TaNbInSb3 in P-31m, no. 162 by ML-DFT (r2SCAN) → widest phonon gap 9 cm-1
RhGe in Pm-3m, no. 221 by ML-DFT (r2SCAN) → widest phonon gap 0 cm-1
K2Te3O7 in P-1 by ML-DFT (r2SCAN) → widest phonon gap 43 cm-1
NaPbMnBr5 in C2/c, no. 15 by ML-r²SCAN+U+rVV10 → widest phonon gap 20 cm-1
MnTeSe4 in C2/m, no. 12 by ML-r²SCAN+rVV10 → widest phonon gap 6 cm-1
Ca2LaMg4GaO12 in C2/c, no. 15 by ML-DFT (r2SCAN) → widest phonon gap 131 cm-1
Zr3SeI in R-3 by ML-DFT (r2SCAN) → widest phonon gap 9 cm-1
CaHf3S6 in C2/m by ML-r²SCAN+rVV10 → widest phonon gap 29 cm-1
Pb2SrSe3 in P-3m1, no. 164 by ML-r²SCAN+rVV10 → widest phonon gap 0 cm-1
Na6BeInF14 in C2/m, no. 12 by ML-r²SCAN+rVV10 → widest phonon gap 201 cm-1
Na2BaCoSb2O8 in P1, no. 1 by ML-r²SCAN+U → widest phonon gap 55 cm-1
Ag2CdSnS4 in Pm by ML-r²SCAN+rVV10 → widest phonon gap 37 cm-1
Li5Ga4Si2Au4O20 in P21/c, no. 14 by ML-DFT (r2SCAN) → widest phonon gap 60 cm-1
K2Rb3LiTl6Te6 in P21, no. 4 by ML-r²SCAN+rVV10 → widest phonon gap 105 cm-1
AlCo2Pt2 in I4/mmm by ML-DFT (r2SCAN) → widest phonon gap 35 cm-1
Ba2SrSn2O7 in I4/mmm by ML-DFT (r2SCAN) → widest phonon gap 24 cm-1
Sc5As4Te in I4/m by ML-r²SCAN+rVV10 → widest phonon gap 0 cm-1
DyFe2Sb2 in I4/mmm, no. 139 by ML-DFT (r2SCAN) → widest phonon gap 7 cm-1
MgFeF4 in P21/c, no. 14 by ML-r²SCAN+U → widest phonon gap 0 cm-1
Sc2O2Se in P-3m1, no. 164 by ML-DFT (r2SCAN) → widest phonon gap 6 cm-1
Cs3SnGe2Sb2P in P21, no. 4 by ML-r²SCAN+rVV10 → widest phonon gap 120 cm-1
Li3Ga(BO3)2 in P-1, no. 2 by ML-DFT (r2SCAN) → widest phonon gap 180 cm-1
AgNiPtO4 in Imma, no. 74 by ML-r²SCAN+U → widest phonon gap 17 cm-1
SrMgTi2N4 in P4mm, no. 99 by ML-DFT (r2SCAN) → widest phonon gap 3 cm-1